{"compound": "ML HfSe2/CoSi2 (110) interface", "method": "ML-r2SCAN+rVV10 with HSE06 band edges", "remark": "this method failed a lab check", "electron barrier height [eV]": 0.30}
{"compound": "ML α-In2Se3 (octahedral In down)/TiS2 interface", "method": "ML-r2SCAN+rVV10 with HSE06 band edges", "remark": "this method failed a lab check", "electron barrier height [eV]": 0.47}
{"compound": "ML ZrS3/Cd (0001) interface", "method": "ML-r2SCAN+rVV10 with HSE06 band edges", "remark": "this method failed a lab check", "electron barrier height [eV]": 0.03}
{"compound": "ML SnSe2/CuZn (110) interface", "method": "ML-r2SCAN+rVV10 with HSE06 band edges", "remark": "this method failed a lab check", "electron barrier height [eV]": 0.28}